Estimated by a model fitted to DFT

We ran ML-estimated hybrid DFT (HSE06) on P on As's site next to a vacancy of As in zinc-blende GaAs (F-43m) (remark: shallow levels aren't counted) and found that its transition level above valence band (+1/-1) is 0.77 eV.
We ran surrogate DFT (r2SCAN) on Zn migration by the interstitial mechanism in Al2O3 (R-3c) (corundum, charge 0) and found that its migration barrier is 1.44 eV.
We ran estimated hybrid DFT (HSE06) on the Nᵢ-Liᵢ complex in 4H-silicon carbide and found that its binding energy (positive if they attract) (Li_i(+1) + N_i(+1) → Li_i–N_i(+2)) is 0.34 eV.
We ran surrogate DFT (r2SCAN) on diffusion of the O_{C}-V_{C} complex in cubic titanium carbide (Fm-3m, cubic) (rock-salt) and found that its migration barrier is 3.79 eV.
We ran surrogate hybrid DFT (HSE06) on the Te_{O}-Ag_{Hf} complex in monoclinic hafnium oxide (P2₁/c, monoclinic) (remark: shallow levels aren't counted) and found that its transition level above valence band (-1/-3) is 2.9 eV.
When the Sn_{Zr}-In_{Zr} complex in monoclinic zirconia (P2₁/c, monoclinic) is calculated with ML-predicted hybrid DFT (HSE06), the binding energy (positive if they attract) (In_Zr(-1) + Sn_Zr(-2) → In_Zr–Sn_Zr(-3)) is -0.18 eV.
When the Kᵢ-Kᵢ complex in quartz (silica) (P3₂21, trigonal) is calculated with ML-hybrid DFT (HSE06), the binding energy (positive if they attract) (K_i(-1) + K_i(+1) → K_i–K_i(0)) is 2.11 eV.
When the Siᵢ-C_{Si} complex in diamond cubic silicon (Fd-3m, cubic) is calculated with estimated hybrid DFT (HSE06), the binding energy (positive if they attract) (between neutral defects) is 1.39 eV.